{"compound": "Zn3FeTe4", "space_group": "P-43m, No. 215", "method": "ML-r²SCAN+rVV10 and r²SCAN", "hole polaron effective mass [m_0]": 1.14}